Q: What does ML-r2SCAN with HSE06 band edges give for NbPd3 on Si(111) (remark: this method failed a lab check)?
A: The electron injection barrier is 0.6 eV.

Q: What does ML-r2SCAN with HSE06 band edges give for YIr on GaN(10-10) (remark: this method failed a lab check)?
A: The electron injection barrier is 0.8 eV.